Predictions of a model fitted to DFT for real and hypothetical materials (not simulated directly).

crystal	symmetry	functional	remark	result
ML MoSSe (Se side down)/Tl(0001)	-	ML-r²SCAN+rVV10 with HSE06 band edges	this method failed a lab check	Schottky barrier height for electrons 0.45 eV
monoclinic ordered Mg7Hf0.5Zr0.5	Pm	ML-r²SCAN	-	heat of formation 0.06 eV per atom